Machine-learning estimates for real and hypothetical materials.

1. Ba2InBi2 (P63/mmc): ML-r²SCAN+rVV10 energy of the lowest-lying plasmon 9.9 eV
2. Al₁₀Co₂SiGe₃Mo (P4/mmm, tetragonal): ML-DFT-r2SCAN T_lum (film thickness 10 nm) 18.4 %
3. MnFeV4O12 (C2), at 300 K: ML-r²SCAN+U lattice thermal conductivity along the c axis 1.92 W/(m·K)
4. Mg3Ga2O4 (P42/m): ML-DFT-r2SCAN reflectivity at 550 nm 40.4 %
5. LaNiB₂Au₂ (R-3m, rhombohedral): ML-DFT-r2SCAN Young's modulus (Y) 131 GPa
6. CaIrAuGa (C2/m): ML-DFT-r2SCAN elastic constant C12 68 GPa
7. Hf5WSi4 (P4/m): ML-DFT-r2SCAN ε2^inter(3 eV) 15.3
8. Sr2HfAlGa2Ir4 (P-4m2): ML-DFT-r2SCAN elastic constant C66 50.7 GPa
9. SrHgSiS4 (Ama2): ML-r²SCAN+rVV10 E_form (SOC) -1.20 eV/atom
10. Co₅Si₂NiRh₂Cl₆ (R-3m, rhombohedral): ML-DFT-r2SCAN universal elastic anisotropy index 4.7
11. Ti₉Al₁₂Ga₃Ni₆W (Fd-3m, cubic): ML-r²SCAN+D4 Young's modulus (Y) 227 GPa
12. TiIr5Si (P4/mmm): ML-DFT-r2SCAN minimum unscreened plasma energy over polarizations 4.72 eV
13. amorphous Ga26In44S20Te10: ML-r²SCAN+rVV10 (remark: a learned potential made the glass) average nearest-neighbor bond length 2.702 Å
14. Ba3(ScO3)2 (R-3c): ML-DFT-HSE06 index of refraction 1.97
15. La2InCu6 (Fm-3m): ML-DFT-r2SCAN energy of the lowest-lying plasmon 12.0 eV
16. Li3NbO6 (P21/c): ML-DFT-HSE06 electronic part of the polarisability (αel) 10.6 Å³ per formula unit
17. Ac₃(SeO₆)(BO₃) (P6₃, hexagonal), temp. 300 K: ML-DFT-r2SCAN 90% thermal conductivity accumulation frequency 107 1/cm
18. SrBaSi2O6 (Ama2): ML-DFT-HSE06 electronic part of the polarisability (αel) 12.8 Å³ per formula unit
19. MgMnAlZn (R3m, rhombohedral): ML-r²SCAN+rVV10 ρ0λ along the best axis 13.2 ×10⁻¹⁶ Ω m²
20. Sr₃ScTiO₆ (R-3c, rhombohedral): ML-DFT-HSE06 estimated smallest direct gap 2.19 eV
21. Ti₂Cr₂Si (I4/mmm, tetragonal): ML-DFT-r2SCAN volume 13.8 Å³ per atom
22. RbTcO4 (I41/a): ML-DFT-r2SCAN me* along c 5.0 mₑ
23. CaTiO₃ (calcium titanium oxide) (Amm2, orthorhombic): ML-DFT-r2SCAN estimated ∂Eg/∂(ln V) 0.11 eV
24. Fe₂O₃(01-12) (R-3c) on top of MoSe₂(0001) (P6₃/mmc): ML-r²SCAN+rVV10 shortest interatomic distance across the interface 2.98 Å
25. Zn2InAu2 (P4/mbm): ML-DFT-r2SCAN cohesive energy 2.53 eV/atom
26. Na₂BrF (P4₂/ncm, tetragonal): ML-r²SCAN+rVV10 and r²SCAN IR intensity summed over all modes 548 km/mol
27. Sc₃Sb₂Te (P-3m1, trigonal): ML-DFT-r2SCAN volume 25.5 Å³ per atom
28. ordered Na₀.₄Li₀.₆Br₀.₅Cl₀.₅ (P4/mmm, tetragonal): ML-r²SCAN shifted to the HSE06 gap refractive index in the long-wavelength limit 1.70
29. SnF₄ (tin tetrafluoride) (I4₁/amd, tetragonal): ML-DFT-r2SCAN maximum phonon frequency 703 1/cm
30. Ru₅Tc₄Al (Cmmm, orthorhombic): ML-DFT-r2SCAN abs((N_↑ − N_↓)/(N_↑ + N_↓)) at EF 0.7 %
31. Ba₅Ga₃O (I4/mcm, tetragonal): ML-r²SCAN+rVV10 vibrational Helmholtz free energy at 1000 K -551 meV atom⁻¹
32. AuSbO₄ (C2/c, monoclinic): ML-r²SCAN + spin-orbit coupling valence-band spin-splitting coefficient α 0.0000 eV Å